Estimates for ideal, clean interfaces

PdTe$_2$ (0001) deposited on MoO$_3$ (100); ML-estimated r2SCAN+rVV10 (remark: this method failed a lab check: work of separation); work of separation: 0.33 J/m²
La$_2$Zr$_2$O$_7$ (110) deposited on Au$_2$O$_3$ (010); ML-estimated r2SCAN+rVV10; work of separation: 1.74 J/m²
YbSi$_2$ (11$\bar{2}$0) deposited on NdSe (100); ML-estimated r2SCAN+rVV10; work of separation: 1.32 J/m²
Sc (0001) coating on NiGe (210); ML-estimated r2SCAN+rVV10 (remark: this method has passed no lab check, and failed one on pairs that react); work of separation: 3.19 J/m²
NdOCl (001) deposited on monoclinic Al$_2$O$_3$ (100); ML-estimated r2SCAN+rVV10; work of separation: 0.32 J/m²
NbB (001) deposited on FeRh (100); ML-estimated r2SCAN+rVV10; work of separation: 5.28 J/m²
Fm-3m Mg2Si(110) on Cmcm BaPdS2(110); ML-estimated r2SCAN+rVV10; work of separation: 0.88 J/m²
β-Co (111) deposited on BaGeO$_3$ (001); ML-estimated r2SCAN+rVV10 (remark: this method failed a lab check: work of separation); work of separation: 0.72 J/m²
P-3m1 TiTe2(0001) on P3121 GeO2(10-10); ML-estimated r2SCAN+rVV10 (remark: this method failed a lab check: work of separation); work of separation: 0.36 J/m²
Ti$_3$AlC (110) deposited on LaSb$_5$O$_{12}$ (10$\bar{1}$4); ML-estimated r2SCAN+rVV10 (remark: this method failed a lab check: work of separation); work of separation: 4.95 J/m²
RhSi (110) deposited on NdZn (111); ML-estimated r2SCAN+rVV10; work of separation: 2.9 J/m²
TaTe$_4$ (100) deposited on Ba$_3$In$_2$O$_6$ (001); ML-estimated r2SCAN+rVV10 (remark: this method failed a lab check: work of separation); work of separation: 0.34 J/m²